Surrogate-model predictions (not first-principles results).

| Formula | Symmetry | Method | Result |
|---|---|---|---|
| CsCO | I4/mmm | ML-r2SCAN shifted to the HSE06 gap | long-wavelength refractive index 1.74 |
| Zn4Co13La6 | Im-3m | ML-r²SCAN | atomisation energy per atom 4.02 eV per atom |